Estimated by a model fitted to DFT

Task: estimate the ML-estimated HSE result for La on Al's site next to interstitial Cr in alpha-Al2O3 in R-3c (remark: shallow levels aren't counted).
Answer: transition level above valence band (-1/-2) 8.08 eV

Q: What does estimated HSE give for the Bi_Ge–Ta_Ge pair in α-germanium (remark: shallow levels aren't counted)?
A: The transition level above valence band (+2/0) is 0.47 eV.